Li2PdF5 (space group C2/c) was studied in ML-r²SCAN+rVV10, where its bulk modulus B_0 equals 56 GPa.